1. YIn3O6 (P21/c), (101) surface, from the bulk band edges: ML-DFT-HSE06 ionization energy 7.19 eV
2. Hf₂O (P3̄1m): ML-DFT-r2SCAN plasma energy in r2SCAN 2.75 eV
3. Y2MgCrO6 (P-1): ML-r2SCAN+U predicted band gap 0.86 eV
4. Ti(0001) on WO3(010) (monoclinic tungsten trioxide structure): ML-r2SCAN+rVV10 with HSE06 band edges electron barrier -0.03 eV